# Properties predicted by machine learning for known or invented materials (not simulated directly)

ML-r2SCAN meta-GGA gives Y and Zn on each other's sites in Sn2YZn5 in Cmcm (charge: 0) a total energy change on exchanging the positions of two nearby atoms of 1.9 eV.

ML-r2SCAN meta-GGA gives a pair of Sb_Zr and Zr_Sb antisite defects in Zr4C2SbP in P-6m2, no. 187 (charge: 0) a total energy change on exchanging the positions of two nearby atoms of 4.9 eV.

ML-r2SCAN meta-GGA gives a pair of Cu_K and K_Cu antisite defects in K2Cu3Si4O8Te2 in P-3m1, no. 164 (charge: 0) a total energy change on exchanging the positions of two nearby atoms of 3.4 eV.

ML-r2SCAN meta-GGA gives a pair of Ge_Pt and Pt_Ge antisite defects in Pt2Ge3 in P-4c2, no. 116 (charge: 0) a total energy change on exchanging the positions of two nearby atoms of 2.0 eV.

ML-r2SCAN meta-GGA predicts that Ni and Hf on each other's sites in HfNiAs in Pnma (charge: 0) has a total energy change on exchanging the positions of two nearby atoms of 2.8 eV.

ML-r2SCAN meta-GGA predicts that Cu and Mn on each other's sites in Cu2MnSiS4 in Pmn21 (charge: 0) has a total energy change on exchanging the positions of two nearby atoms of 0.3 eV.

ML-r2SCAN meta-GGA gives a pair of Cu_Ge and Ge_Cu antisite defects in La3CuGeS7 in P6_3, no. 173 (charge: 0) a total energy change on exchanging the positions of two nearby atoms of 2.7 eV.

ML-r2SCAN meta-GGA predicts that a pair of Pt_Mg and Mg_Pt antisite defects in MgPtO3 in Cmcm, no. 63 (charge: 0) has a total energy change on exchanging the positions of two nearby atoms of 2.6 eV.

ML-r²SCAN+rVV10 predicts that a pair of B_H and H_B antisite defects in C4H5BK2O7 in P2_12_12_1, no. 19 (charge: 0) has a total energy change on exchanging the positions of two nearby atoms of 2.0 eV.

ML-r2SCAN meta-GGA predicts that the Sn–V exchange defect in Ba4Sr5V3Sn in P4/mmm, no. 123 (charge: 0) has a total energy change on exchanging the positions of two nearby atoms of 1.0 eV.

ML-r2SCAN meta-GGA gives a pair of La_Rh and Rh_La antisite defects in LaRhHg in Cmcm, no. 63 (charge: 0) a total energy change on exchanging the positions of two nearby atoms of 2.9 eV.

ML-r2SCAN meta-GGA gives a pair of Al_Ag and Ag_Al antisite defects in Ag2AlO2 in P-3m1, no. 164 (charge: 0) a total energy change on exchanging the positions of two nearby atoms of 4.8 eV.

ML-r2SCAN meta-GGA gives the Ge–V exchange defect in V2GeN in P6_3/mmc, no. 194 (charge: 0) a total energy change on exchanging the positions of two nearby atoms of 3.8 eV.

ML-r2SCAN meta-GGA gives the boron–copper anti-site defect pair in Al₃Cu₂B₂Ba₃ in I4/mmm, no. 139 (charge: 0) a total energy change on exchanging the positions of two nearby atoms of 1.6 eV.

ML-r2SCAN meta-GGA predicts that a pair of Zr_C and C_Zr antisite defects in UZr3C4 in I4/mmm, no. 139 (charge: 0) has a total energy change on exchanging the positions of two nearby atoms of 9.8 eV.

ML-r2SCAN meta-GGA predicts that Ga and Ta on each other's sites in GaTaO4 in P2/c (charge: 0) has a total energy change on exchanging the positions of two nearby atoms of 1.1 eV.